formula  space group  method  remark  result
Li<sub>2</sub>C<sub>3</sub>O<sub>2</sub>  No. 15  ML-r²SCAN  -  shear modulus of elasticity 19.3 GPa
Fd-3m Si(100) on P-3m1 MgO2H2(0001)  -  ML-r2SCAN+rVV10  this method failed a lab check  work per unit area to separate the interface into two free surfaces 0.27 J/m²